Machine-learning estimates, not calculations

1. cubic magnesium scandium sulfide (110) deposited on cubic boron nitride (110): ML-estimated r2SCAN+rVV10 ideal work of separation (W_sep) 0.56 J m-2
2. hexagonal palladium monotelluride (10-10) deposited on rhombohedral PtCoO2(11-20): ML-estimated r2SCAN+rVV10 ideal work of separation (W_sep) 1.24 J m-2
3. tungsten(110) bonded to vanadium nitride (110): ML-estimated r2SCAN+rVV10 (remark: this method has passed no lab check, and failed one on pairs that react) separation work 4.5 J m-2
4. Pa-3 SrN2O6(110) on Cc Cu2GeSe3(010): ML-estimated r2SCAN+rVV10 ideal work of separation (W_sep) 0.27 J m-2